Estimates, from a fitted model

# ML-estimated rigidity modulus [GPa]; ML-estimated melting point [K]; ML-estimated hardness [GPa]; ML-estimated bulk modulus [GPa]; ML-estimated Debye temperature [K]
La0.95Ga0.05As0.56Sb0.44, 34.7, 1955, 3.64, 69, 245
hexagonal erbium yttrium nickel arsenide Er5Y3Ni16As12 (P-62m, #189), 59, 1571, 5.9, 130, 338
strontium samarium gallium oxide SrSm2Ga2O7, 83, 1861, 9.8, 160, 496
AsCl5, 4.42, 248, 0.64, 7.6, 149
TaC0.9504B0.0396, 219, 3926, 20.3, 350, 595
Er-Mn-Ga compound ErMn4Ga8, 61, 1246, 5.2, 100, 354
AlCu2Ni, 57, 1359, 3.55, 150, 383
cobalt technetium chloride CoTcCl6, 11.0, 626, 1.71, 16, 200